Task: estimate the ML-r2SCAN result for the (210) surface of V5CuS5 in Fd-3m.
Answer: electron work function 4.4 eV